Surrogate-model predictions for materials that may not exist (not calculations)

Task: estimate the ML-DFT-r2SCAN result for monoclinic SrCaAl2Nb2O10 in Pc.
Answer: average electron effective mass 1.6 m₀

Q: What does ML-r2SCAN+rVV10 give for 2L-Ta4Co2FeSe12 (remark: this method failed a lab check)?
A: The work of adhesion is 0.34 J/m2.